crystal  symmetry  case  method  remark  result
Zn2In2O5  Cm  -  ML-r2SCAN+D4  -  estimated VBM–CBM gap 1.11 eV
calcium carbonate  Pnma  diffusion of interstitial Ca, ion charge: 2, path: the easiest  ML-r2SCAN on a learned potential's paths  -  migration energy 0.55 eV
B25.9Nb10.1O64 glass  -  -  ML-r²SCAN  a learned potential made the glass  static relative permittivity 7.7
RbNaLiAs  R3m  -  ML-r²SCAN  -  modulus of rigidity (G) 10.4 GPa
BaTb2Al6S13  P1  -  ML-r²SCAN  -  ε∞ 4.92
Zn2In3AsO7F4  Imma  migration of the F vacancy, ion charge: -1, path: the easiest  ML-r2SCAN on a learned potential's paths  -  migration energy 0.93 eV
RbKAgO(NO3)  P2  -  ML-r²SCAN  -  ε∞ 2.94
C49 HfGe2 (010) contact on trigonal SnS2 (0001)  -  -  ML-r2SCAN+rVV10 with HSE06 band edges  this method failed a lab check  n-SBH 0.47 eV